| compound | theory | result |
|---|---|---|
| Tl₂O (0001)/SrO (100) stack | ML-r2SCAN+rVV10 with HSE06 band edges | conduction band offset ΔE_c (positive if lower in SrO) -3.66 eV |
| Li₂S (111)/cubic C (100) stack | ML-r2SCAN+rVV10 with HSE06 band edges | conduction band offset ΔE_c (positive if lower in C) -1.41 eV |
| ZrCl₂ (0001)/SnSe₂ (0001) stack | ML-r2SCAN+rVV10 with HSE06 band edges | conduction band offset ΔE_c (positive if lower in SnSe₂) 1.27 eV |
| CaTe (100)/PtS (110) stack | ML-r2SCAN+rVV10 with HSE06 band edges | conduction band offset ΔE_c (positive if lower in PtS) 0.45 eV |